Neural-network predictions for known or invented materials (not first-principles results).

Crystal  Space group  Case  Theory  Remark  Result
cubic LaZn (111) contact on orthorhombic strontium pyroniobate (010)  -  -  ML-r2SCAN+rVV10 with HSE06 band edges  this method failed a lab check  barrier height Φ_Bn -0.04 eV
CoCu3  Pm-3m  Co and Cu on each other's sites, charge: 0  ML-DFT-r2SCAN  -  formation energy of a close antisite pair 0.01 eV
VPt3/aluminum nitride (10-10) Schottky junction  -  -  ML-r2SCAN with HSE06 band edges  this method failed a lab check  barrier height Φ_Bn 3.00 eV
monolayer titanium trisulfide on a tantalum nitride (100) electrode  -  -  ML-r2SCAN+rVV10  -  unrelaxed work of adhesion 3.84 J m⁻²